formula & theory & remark & barrier height Φ$_{Bn}$ [eV] \\
\hline
Nb$_{3}$In/β-Ga$_{2}$O$_{3}$($\bar{2}$01) interface & ML-r2SCAN with HSE06 band edges & this method failed a lab check & 0.0 \\
GdSi2 on AlGaN2(10-10) & ML-r2SCAN with HSE06 band edges & this method failed a lab check; 4f levels left out & 1.6 \\
ErBi/SiGe(110) interface & ML-r2SCAN with HSE06 band edges & this method failed a lab check; 4f levels left out & 0.7 \\
Ta$_{2}$AlC/Ge(111) interface & ML-r2SCAN with HSE06 band edges & this method failed a lab check & 0.5 \\
Ru$_{2}$Si/c-BN(110) interface & ML-r2SCAN with HSE06 band edges & this method failed a lab check & 3.0 \\
TiFe/Si(001) interface, with Li segregation & ML-r2SCAN with HSE06 band edges & this method failed a lab check & 0.3 \\
BaSi/AlN(0001) interface & ML-r2SCAN with HSE06 band edges & this method failed a lab check & 1.8 \\
Nb3Au on CdSe(000-1) & ML-r2SCAN with HSE06 band edges & this method failed a lab check & 0.2 \\
Zr2Si on c-BN(110) & ML-r2SCAN with HSE06 band edges & this method failed a lab check & 3.1 \\
ZrCr$_{2}$/CdTe(001) interface & ML-r2SCAN with HSE06 band edges & this method failed a lab check & 0.4 \\
Ti on 6H-SiC(000-1) & ML-r2SCAN with HSE06 band edges & this method failed a lab check & 0.4 \\
CoAl on AlGaN2(10-10) & ML-r2SCAN with HSE06 band edges & this method failed a lab check & 1.7 \\
TaCr$_{2}$/GaN(10$\bar{1}$0) interface & ML-r2SCAN with HSE06 band edges & this method failed a lab check & 0.7 \\
NbRh$_{3}$/6H-SiC(0001) interface & ML-r2SCAN with HSE06 band edges & this method failed a lab check & 1.5 \\
Ni2In3 on Ga2AsP(001) & ML-r2SCAN with HSE06 band edges & this method failed a lab check & 1.2 \\
Nb$_{3}$In/c-BN(001) interface & ML-r2SCAN with HSE06 band edges & this method failed a lab check & 3.4 \\
HfRh3 on GaP(110) & ML-r2SCAN with HSE06 band edges & this method failed a lab check & 1.2 \\
PtSi on ZnO(000-1) & ML-r2SCAN with HSE06 band edges & this method failed a lab check & 0.3 \\
TiRe/Ge(110) interface & ML-r2SCAN with HSE06 band edges & this method failed a lab check & 0.5 \\
RhTe$_{2}$/GaP(001) interface & ML-r2SCAN with HSE06 band edges & this method failed a lab check & 1.4 \\
ZrIr$_{3}$/c-BN(001) interface & ML-r2SCAN with HSE06 band edges & this method failed a lab check & 3.7 \\
TaPd$_{2}$/Si(110) interface, with C segregation & ML-r2SCAN with HSE06 band edges & this method failed a lab check & 0.6 \\
Nb$_{2}$AlC/α-Ga$_{2}$O$_{3}$(11$\bar{2}$0) interface & ML-r2SCAN with HSE06 band edges & this method failed a lab check & 0.2 \\
YRh/Si(110) interface, with Sc segregation & ML-r2SCAN with HSE06 band edges & this method failed a lab check & 0.4 \\